# Approximate values from a learned model (not simulated directly)

Crystal; Space group; Theory; Ionisation energy [eV]
GaBa2As2F (100); P42/mcm, No. 132; ML-r2SCAN+rVV10; 3.6